Estimates, from a fitted model

"Sn4ScCaN7","ML-estimated band-gap energy","2.45 eV"
"CuBaAs2","ML-estimated thermal expansion coefficient","15 ppm/K"
"SrTiF6","ML-estimated incompressibility","32.8 gigapascals"
"Rb6Dy21S34I (C2/m)","ML-estimated band-gap energy","2.06 eV"
"EuBr2","ML-estimated Debye θ","180 K"
"Lu2SrS4","ML-estimated average volume per atom","23.6 Å³"
"ClCu3O3Se (R3m, no. 160)","ML-estimated highest Γ-point phonon frequency","671 cm⁻¹"
"Ta15Rb2O32","ML-estimated band-gap energy","0.31 eV"
"KFeI4","ML-estimated highest Γ-point phonon frequency","245 cm⁻¹"
"Sr2CuTe0.05W0.95O6","ML-estimated Debye θ","370 K"
"Pd8S","ML-estimated Debye θ","220 K"
"Cs0.08Ag1.92O","ML-estimated highest Γ-point phonon frequency","533 cm⁻¹"
"Sr0.1Sn0.9O2","ML-estimated band-gap energy","4.17 eV"
"PrPt1.29Zn0.71","ML-estimated hardness","7.8 GPa"
"NaB3P2O10","ML-estimated band-gap energy","7.93 eV"
"ScAg3S3","ML-estimated formation energy","-0.84 eV/atom"